Machine-learning estimates, not calculations

| Compound | Theory | Remark | Work of separation [J/m²] |
|---|---|---|---|
| Os(0001) on TiO2(001) (brookite structure) | estimated r2SCAN+rVV10 | this method failed a lab check: a work of adhesion's change between two substrates | 1.5 |